- Ba5Po3PAu in R-3m: ML-DFT-HSE06 estimated least direct gap with spin-orbit coupling 1.17 eV
- Cs2InCr2HfSe8 in C2/m: ML-DFT-r2SCAN spin polarisation at Fermi level 64 %